Formula	Symmetry	Functional	Result
Cs2RbCrF6	Fm-3m	ML-r2SCAN, quasi-harmonic to first order	r²SCAN orientation-averaged coefficient of linear thermal expansion at 300 K 25.7 ×10⁻⁶ K⁻¹
Na26AgBi9	P63/mcm	ML-r2SCAN+rVV10, quasi-harmonic to first order	r²SCAN orientation-averaged coefficient of linear thermal expansion at 300 K 31.9 ×10⁻⁶ K⁻¹
CuGa2AsTe2	I-4m2	ML-r2SCAN+rVV10	orientation-averaged linear expansion coefficient α(300 K) 8.0 ×10⁻⁶ K⁻¹
BaTi6Cr4	P6/mmm	ML-r2SCAN, quasi-harmonic to first order	r²SCAN orientation-averaged coefficient of linear thermal expansion at 300 K 11.0 ×10⁻⁶ K⁻¹